Q: What does ML-r2SCAN meta-GGA give for La₃Ag₂Ir₇ [R-3m, No. 166]?
A: The transverse acoustic velocity is 1.95 km/s.

Q: What does ML-r2SCAN meta-GGA give for Np₂Tc₃Ge₄ [P2₁/c, No. 14]?
A: The transverse acoustic velocity is 2.47 km/s.

Q: What does ML-r2SCAN meta-GGA give for Au₃P₁₁ [Cm, No. 8]?
A: The transverse acoustic velocity is 2.71 km/s.

Task: estimate the ML-r2SCAN meta-GGA result for Zn9Sn21H3Rh2 [R3m].
Answer: transverse acoustic velocity 1.72 km/s

Task: estimate the ML-r2SCAN meta-GGA result for BaSr4CaAg2Pt2 [P4/mmm].
Answer: transverse acoustic velocity 1.62 km/s

Task: estimate the ML-r2SCAN meta-GGA result for Mn₄Al₂SiAg [C2/m, No. 12].
Answer: transverse acoustic velocity 3.22 km/s

Q: What does ML-r2SCAN meta-GGA give for Mg₄Ir₇As₆ [Im-3m, No. 229]?
A: The transverse acoustic velocity is 2.52 km/s.

Task: estimate the ML-r2SCAN meta-GGA result for Ca₈B₅N₁₀I [Imma, No. 74].
Answer: transverse acoustic velocity 3.24 km/s

Q: What does ML-r2SCAN meta-GGA give for TaFeMn₂ [Fm-3m, No. 225]?
A: The transverse acoustic velocity is 2.86 km/s.

Q: What does ML-r2SCAN meta-GGA give for SrS2 [C2/m]?
A: The transverse acoustic velocity is 2.40 km/s.

Q: What does ML-r²SCAN+rVV10 give for Ca₈Sn₂Hg₇Bi₇P₂ [P3m1, No. 156]?
A: The transverse acoustic velocity is 1.54 km/s.

Q: What does ML-r2SCAN meta-GGA give for MnFe₃AuN₄ [Cm, No. 8]?
A: The transverse acoustic velocity is 2.47 km/s.

Q: What does ML-r2SCAN meta-GGA give for Ti₄AlBi₂ [I4/mcm, No. 140]?
A: The transverse acoustic velocity is 2.62 km/s.

Task: estimate the ML-r2SCAN meta-GGA result for Li₂Ni₂O(SO₄)₂ [P4₂, No. 77].
Answer: transverse acoustic velocity 3.38 km/s

Task: estimate the ML-r2SCAN meta-GGA result for Mg₄Ge₂Pd₅W₄Au₅ [I-4, No. 82].
Answer: transverse acoustic velocity 1.94 km/s

Q: What does ML-r²SCAN+rVV10 give for Ca₇In₈CoPt₇ [P-6m2, No. 187]?
A: The transverse acoustic velocity is 1.75 km/s.

Task: estimate the ML-r²SCAN+rVV10 result for Y₄PTe₂S [P2/m, No. 10].
Answer: transverse acoustic velocity 2.97 km/s

Task: estimate the ML-r2SCAN meta-GGA result for CsV₂OS₂ [P4/mmm, No. 123].
Answer: transverse acoustic velocity 3.09 km/s

Q: What does ML-r2SCAN meta-GGA give for LaIr13 [Fm-3c]?
A: The transverse acoustic velocity is 2.78 km/s.

Q: What does ML-r²SCAN+rVV10 give for Ca9CuSb4As3 [Imm2]?
A: The transverse acoustic velocity is 2.63 km/s.

Task: estimate the ML-r2SCAN meta-GGA result for TiSn₅Pd₅Rh [I4/mmm, No. 139].
Answer: transverse acoustic velocity 2.01 km/s

Q: What does ML-r2SCAN meta-GGA give for CeAl₃ZnGa₆P [P-62m, No. 189]?
A: The transverse acoustic velocity is 2.24 km/s.

Task: estimate the ML-r2SCAN meta-GGA result for Ca₂Mg₂GeSi [P4mm, No. 99].
Answer: transverse acoustic velocity 3.86 km/s

Q: What does ML-r2SCAN meta-GGA give for Li₄TaNb₃O₁₂ [R3, No. 146]?
A: The transverse acoustic velocity is 3.66 km/s.